Surrogate-model predictions for possibly hypothetical materials.

Task: estimate the ML-r²SCAN+U result for tetragonal bismuth aluminum oxide BiAlO3 (P4mm) (300 K).
Answer: isotopically pure lattice thermal conductivity 9.5 W/(m K)